# ML estimates for known or invented materials

## Al0.75Ga0.25As/In0.125Ga0.875As heterojunction, (001) orientation, at the in-plane lattice constant of AlAs
ML-HSE06 + SOC results
remark: this method failed a lab check
valence band lineup (Al0.75Ga0.25As measured from In0.125Ga0.875As): -0.49 eV

## rhombohedral TaBa3NaO6 (R-3c), at 300 K
ML-r2SCAN results
isotopically pure lattice thermal conductivity: 3.4 W/m·K